Surrogate-model predictions (not simulated directly)

cubic MgSe(100)/monoclinic In₂Ge₂O₇(110) by ML-r²SCAN+rVV10 (remark: this method failed a lab check) -> work of separation 0.97 J/m2
Ti3Cu4 on GaN(10-10) by ML-r²SCAN with HSE06 band edges (remark: this method failed a lab check) -> n-type barrier height 0.59 eV
Ga(010) on SrMoO₄(112) (scheelite structure) by ML-r²SCAN+rVV10 with HSE06 band edges -> n-type barrier height 0.92 eV
YFe5Ge7 (space group Imm2), (001) surface by ML-r2SCAN meta-GGA -> r2SCAN-calculated adsorption energy E_ads for OH -1.05 eV
Ba₇La₂Al₄Cu₂O₁₈ (space group P4/nmm) by ML-r2SCAN meta-GGA -> predicted Eg 0.73 eV
Zn₂BiTaN₄ (space group I-4) by ML-HSE06 hybrid DFT -> formation enthalpy -0.19 eV per atom
KLuCr₂O₈ (space group R-3) by ML-r²SCAN+rVV10 -> formation enthalpy -2.41 eV per atom
SrRhBi₂ (space group R-3m) by ML-r2SCAN meta-GGA -> predicted Eg 0.00 eV
bilayer MnSe by ML-r²SCAN+rVV10 (remark: this method failed a lab check) -> work of separation 0.350 J/m2
Te₀.₅₈Ti₀.₄₂O₂ glass by ML-r²SCAN+rVV10 (remark: a learned potential made the glass) -> elastic modulus 61 GPa
ScAs2 (space group P42/n) by ML-r2SCAN meta-GGA -> formation enthalpy -0.88 eV per atom
Ni₈SiP₂ (space group Immm) by ML-r2SCAN meta-GGA -> predicted Eg 0.00 eV
P63/mmc V2AlC(0001) on R-3m Bi2Te3(0001) by ML-r²SCAN+rVV10 with HSE06 band edges (remark: this method failed a lab check) -> n-type barrier height -0.70 eV
CaCo₂Cu₃ (space group P6/mmm) by ML-r2SCAN meta-GGA -> formation enthalpy 0.07 eV per atom
mullite-type Bi₂Al₄O₉(100)/rhombohedral BiFeO₃(11-20) by ML-r²SCAN+rVV10 (remark: this method failed a lab check) -> work of separation 0.95 J/m2
Rh₅CoAl₆ (space group P2/m) by ML-r2SCAN meta-GGA -> B0 206 GPa
S₅₁Te₄₄Sb₅ glass by ML-r²SCAN+rVV10 (remark: a learned potential made the glass) -> formation energy per atom (E_form) 0.09 eV per atom
HfZr₂B₂ (space group Fddd), (100) facet by ML-r2SCAN meta-GGA -> surface energy σ 2.16 J/m2
K₂Sr₃Ti₄O₁₁Cl₂ (space group I4/mmm) by ML-HSE06 hybrid DFT -> predicted Eg 3.26 eV
single-layer ZrNCl contacted by Ti₂CCl₂ by ML-r²SCAN+rVV10 -> energy per unit area to separate the interface into unrelaxed slabs 0.23 J/m2
single-layer BiOCl contacted by NiTe₂ by ML-r²SCAN+rVV10 -> energy per unit area to separate the interface into unrelaxed slabs 0.23 J/m2
N in the Al matrix (T = 650 K) by ML-r2SCAN meta-GGA -> free energy of grain boundary segregation -0.34 eV
interface between Zr₃Rh and a-HfO₂, interfacial oxygen 4.5 nm⁻² by ML-r2SCAN meta-GGA (remark: a learned potential made the glass; this method failed a lab check) -> effective work function 3.55 eV
Cu₂CdGeTe₃S (space group Cm) by ML-r²SCAN+rVV10 -> predicted Eg 0.22 eV
Mg₂SnTe₄ (space group I-4), tellurium on the magnesium site by ML-DD-RSH-CAM (remark: further charges may be stable) -> transition level ε(0/-1) measured from the VBM 1.54 eV
TiAlIr6 (space group P4/mmm) by ML-r2SCAN meta-GGA -> ħω_p 5.25 eV
orthorhombic YSi(111) contact to cubic GaAs(100) by ML-r²SCAN+rVV10 with HSE06 band edges (remark: this method failed a lab check) -> n-type barrier height 0.88 eV
CsCu₃Te₃ (space group P6₃/mcm), (10-12) facet by ML-r²SCAN+rVV10 -> work function 4.41 eV
In₀.₃₁₂₅Ga₀.₆₈₇₅As₀.₁₂₅Sb₀.₈₇₅/InP₀.₈₇₅As₀.₁₂₅, coherently strained to (110)-oriented GaSb by ML-HSE06 + spin-orbit coupling (remark: this method failed a lab check) -> valence band offset ΔEv (positive if lower in InAs₀.₁₂₅P₀.₈₇₅) 0.85 eV
C₂₆H₂₀O₄ (space group C2) by ML-r²SCAN+rVV10 -> average electron effective mass 5.9 m0
BaHf₂O₅ (space group C2/m) by ML-r²SCAN, quasi-harmonic to first order -> average linear CTE at 300 K (r2SCAN) 7.8 10⁻⁶/K
Rb₈AgCu₁₆V₇Se₃₂ (space group P1) by ML-r²SCAN+rVV10 -> B0 23.8 GPa